Machine-learning estimates for materials that may not exist

formula	space group	functional	shear modulus G [GPa]
Li4CoPoO6	C2	ML-r²SCAN+U	54
sodium magnesium ruthenium hydride (Na2MgRuH6)	Fm-3m	ML-r2SCAN meta-GGA	44.6
thallium thorium sulfide (Tl2ThS3)	C2/m	ML-r2SCAN meta-GGA	15.3
TiIn3Te5Pt2	P2_1/m	ML-r²SCAN+rVV10	22.1
lithium rhodium oxide (Li5RhO4)	P2/c	ML-r2SCAN meta-GGA	66
Zr6H6AgBF4N4	Pc	ML-r²SCAN+rVV10	47.2
lutetium zirconium copper oxide (Lu2Zr2Cu2O)	I4/mmm	ML-r2SCAN meta-GGA	51
LuGaFe2Ni2O8	Imma	ML-r²SCAN+U	75
Ca2LaErSc2Cu4O12	P-4	ML-r2SCAN meta-GGA	72
V4Mo3Al intermetallic	Im-3m	ML-r2SCAN meta-GGA	76
potassium platinum tin sulfide (K2Pt3SnS6)	R-3m	ML-r²SCAN+rVV10	17.2
Hf3TaC3Si2	P3m1	ML-r2SCAN meta-GGA	140
scandium hafnium nitride (Sc2Hf5N3)	R-3m	ML-r2SCAN meta-GGA	85
scandium copper platinum oxide (ScCuPt2O6)	P-3m1	ML-r²SCAN+U	42.5
zinc beryllium iron oxide (ZnBe3Fe8O16)	P1	ML-r²SCAN+U	87
ScInAl2O6	I-4m2	ML-r2SCAN meta-GGA	91